formula	space group	theory	vibrational Helmholtz free energy at 298 K [meV atom⁻¹]
HgGa2Te4	I41md	ML-r2SCAN+rVV10	-61
monoclinic CaBiTiFeO6	Pc, monoclinic	ML-r2SCAN+U	29